The following values are all machine-learning estimates of the named functional's results, rather than calculations or measurements. Some random noise has been added.

When an extra Co atom between lattice sites at the boundary between Ge(111) and a film of ZrGe (remark: an idealized interface) is treated with estimated r2SCAN, the segregation energy (best interface site versus semiconductor bulk, negative values favour pile-up) is -1.8 eV.
With estimated r2SCAN, the best-site segregation energy (interface minus semiconductor interior) for an extra B atom between lattice sites at the junction of Pd2Ga and Si(110) (remark: an idealized interface) is -2.5 eV.
When an interface between Pd2Ge and Ge(111) containing B on a host lattice site (remark: an idealized interface) is treated with estimated r2SCAN, the bulk-to-interface transfer energy (dopant energy at the best interface site minus that in the semiconductor) is 0.09 eV.
Using estimated HSE06, we find that the neutral-state binding energy for the 1NN complex of Mg occupying one Sc site with C on the O sublattice in Sc2O3 is about 1.0 eV.
Result for a single P atom replacing Si and Y substituting for Si on neighbouring sites in Si3N4 (remark: all defects neutral), estimated HSE06 level, binding energy: about 5.4 eV.
If you need the pair binding energy (neutral charge states, negative if unbound) for P on the Si sublattice and a single Cr atom replacing Ge side by side in SiGe (F-43m), estimated HSE06 gives about 1.7 eV.
Using estimated HSE06, we find that the pair dissociation energy (energy needed to split the neutral pair into isolated neutral defects) for the nearest-neighbour pair of Au at an interstitial site and Ge at a site normally held by Ga in zinc-blende GaSb is about 0.3 eV.
The estimated HSE06 number for the association energy (energy released on pairing, with all species neutral) of a defect pair in germanium with S at an interstitial site next to P substituting for Ge is about 0.85 eV.
Checked the estimated r2SCAN solute segregation energy (energy with the dopant at its preferred interface site less that with it in the semiconductor) for the Ni3Ge/Si(001) heterointerface hosting C at an interstitial site (remark: an idealized interface) and got -2.4 eV.
Entry for the Cr interstitial at the interface of Ge(001) with an overlayer of Ga (remark: an idealized interface): estimated r2SCAN segregation energy (dopant energy at the best interface site minus that inside the semiconductor) = -2.3 eV.
Estimated HSE06 predicts the association energy (energy released on pairing, with all species neutral) for an extra Pd atom between lattice sites and Nb at an interstitial site side by side in silicon to be about 1.03 eV.
With the estimated HSE06 functional, the neutral-pair binding energy (positive when the pair is more stable than its separate neutral parts) for the Mo_i defect and one Ti atom in an interstitial position side by side in SrTiO3 (I4/mcm) works out to about 1.98 eV.
The entry for the RuAl(110)/α-MoB-type MoB(112) boundary decorated with 2.6 atoms of Cl per square nanometre (remark: not checked against measurements) records the estimated r2SCAN relaxed work of separation (cost per unit area of detaching the film, with the impurity on the more favourable face) as 1.45 J/m2.
